Approximate values from a learned model.

[ML-r²SCAN] Sm₂AlGe₃ in Pnma, no. 62: plasma frequency = 2.62 eV
[ML-r²SCAN] CaZrZn₁₇ in P3m1, no. 156: plasma frequency = 3.65 eV
[ML-r²SCAN] La₆AlPt₂ in Immm, no. 71: plasma frequency = 1.81 eV
[ML-r²SCAN] CuAu₆In₂ in P6̄2m, no. 189: plasma frequency = 6.62 eV
[ML-r²SCAN] Y₃NbFe₈ in R3m, no. 160: plasma frequency = 2.67 eV
[ML-r²SCAN] Ca₂BaPtTe in Imm2, no. 44: plasma frequency = 2.19 eV
[ML-r²SCAN] ScCuAu in Cmcm, no. 63: plasma energy in r2SCAN = 4.53 eV
[ML-r2SCAN+rVV10] Zr₂Te₅ in P6₃/mmc, no. 194: plasma frequency = 2.45 eV